Estimates for ideal, clean interfaces

Au(110)/AuSn(101̄1) junction by ML-predicted r2SCAN+rVV10 → work of separation 1.93 J/m²